# Output of a DFT surrogate for real and hypothetical materials (not first-principles results)

Q: What does ML-DFT-r2SCAN give for ZnAuCuMn (F-43m)?
A: The interband contribution to ε_2 at 5 eV is 6.43.

Task: estimate the ML-DD-r2SCANH with spin-orbit coupling result for Ga4Te2Se3S (I4_1md).
Answer: offset of the lowest direct gap above the band gap computed with DD-r²SCANH 0.039 eV

Task: estimate the ML-r2SCAN+U result for Rb3CuO3 (I-4) (at 300 K).
Answer: frequency at 90% cumulative lattice thermal conductivity 102 cm^-1

Task: estimate the ML-DFT-r2SCAN result for InF3 (C2/m).
Answer: Young's modulus (Y) 36.4 GPa

Q: What does ML-r2SCAN shifted to the HSE06 gap give for FrScF4 (Cmcm)?
A: The double refraction for 589 nm light is 0.029.

Q: What does ML-DFT-r2SCAN give for Rh2PdCo6La12 (P3m1)?
A: The unscreened intraband plasma energy is 2.07 eV.

Q: What does ML-r2SCAN+U give for Zr7PO16 (P1)?
A: The DOS effective mass m_d* of the conduction band is 7.8 m0.

Q: What does ML-DFT-r2SCAN give for Ru3Mo3GeAs2 (P-62m)?
A: The maximum plasma energy ħω_p is 3.75 eV.

Q: What does ML-DFT-r2SCAN give for VSc4Si (C2/c)?
A: The ρ_0λ along the best axis is 29.6 ×10⁻¹⁶ Ω m².

Q: What does ML-DFT-r2SCAN give for SrRh3Si2 (Imma)?
A: The imaginary part of the dielectric function at 633 nm is 17.1.

Q: What does ML-DFT-HSE06 give for Si2Se (Cmcm)?
A: The sub-bandgap reflectance is 0.228.

Q: What does ML-r2SCAN+rVV10 give for Au4Sc2Sr3S12 (Cm)?
A: The vibrational free energy at 1000 K is -384 meV per atom.

Q: What does ML-r2SCAN+U give for Ta2AgLaO7 (I-4m2)?
A: The vibrational free energy at 600 K is -84 meV per atom.

Task: estimate the ML-r2SCAN+rVV10 result for scheelite-type HfGeO4(001) deposited on rhombohedral RbErO2(0001).
Answer: interface dipole 1.72 eV

Q: What does ML-r2SCAN+rVV10 shifted to the HSE06 gap give for C13H15ClN2O (P2_1)?
A: The refractive index at 589 nm for light polarized along c is 1.77.

Task: estimate the ML-r2SCAN+rVV10 result for Ra6As3O (Cmc2_1) (remark: probably metallic, and in good metals electrons carry most of the heat).
Answer: κ_min 0.229 W/mK

Q: What does ML-DFT-r2SCAN give for MnSr2O3 (Cmc21)?
A: The Fröhlich coupling constant α for holes is 7.3.

Task: estimate the ML-DFT-r2SCAN result for Cu2YCsF8 (I422).
Answer: ΔE to next VB (same spin) 0.003 eV

Task: estimate the ML-DFT-r2SCAN result for InSn3 (Cmcm).
Answer: lightness in the CIE L*a*b* color space 93.4

Task: estimate the ML-DFT-r2SCAN result for CaNiGe (P4/nmm).
Answer: transverse contraction ratio 0.263

Q: What does ML-r2SCAN+rVV10 give for HfSc2Ba3As6 (C2/m)?
A: The interband contribution to ε_2 at 1 eV is 9.7.

Q: What does ML-DFT-r2SCAN give for MgZr2ScZn3 (C2/m)?
A: The elastic stiffness C12 is 62 GPa.

Q: What does ML-r2SCAN+U give for RhPtO4 (I41md)?
A: The elastic stiffness C11 is 480 GPa.

Task: estimate the ML-DFT-r2SCAN result for InCu4Pd4 (P4/mmm).
Answer: unscreened intraband plasma energy 5.72 eV